# Values estimated by a neural network for known or invented materials (not simulated directly)

Task: estimate the ML-r2SCAN+rVV10 result for an Y(0001) contact to 1L-h-BN.
Answer: unrelaxed separation energy per unit area 1.1 J m-2

Q: What does ML-r2SCAN with HSE06 band edges give for the Al_Be defect in ZnBe₂Se₃ in No. 9 (in the growth limit that most favours this defect) (remark: further charges may be stable)?
A: The defect formation energy at mid-gap is 0.3 eV.

Q: What does ML-r2SCAN give for the neutral V_P defect in ZrHf₂P₃ in No. 164 (under phosphorus-rich conditions)?
A: The formation energy is 3.3 eV.

Task: estimate the ML-r2SCAN+rVV10 result for Bi(0001) on Si2N2O(010) (sinoite structure) (remark: this method failed a lab check).
Answer: interfacial work of separation 0.5 J m-2

Task: estimate the ML-r2SCAN+rVV10 on a learned potential's paths result for Ag migration by the interstitial mechanism in Ag2FeGeTe4 in P-6m2 (path: the easiest).
Answer: activation energy for migration 0.2 eV

Task: estimate the ML-HSE06+SOC result for In0.625Ga0.375P/Hg0.3125Zn0.6875Se on GaAs(001) (remark: this method failed a lab check).
Answer: conduction band offset E_c(Hg₀.₃₁₂₅Zn₀.₆₈₇₅Se) − E_c(In₀.₆₂₅Ga₀.₃₇₅P) -0.5 eV

Q: What does an ML model of the study of adsorption in HSE06+D4 (starting from r2SCAN's structures) give for the (0 1 3) surface of HfZr₁₈Cu₆Te₁₀ in No. 38?
A: The E_ads of OH (HSE06+D4) is -2.4 eV.

Task: estimate the ML-r2SCAN result for the (11-20) surface of SrScRhS4 in R3m.
Answer: surface energy 0.8 J m-2